Machine-learning estimates, not calculations

Calculations on R-3m Cs₂O(0001)/P6₃/mmc Zr₂N₂S(0001) with surrogate r2SCAN+rVV10 yield an interface separation energy of 0.48 J/m².

Calculations on P4/nmm HfSiS(001)/Fm-3m Co₂MnAl(100) with surrogate r2SCAN+rVV10 yield an interface separation energy of 1.83 J/m².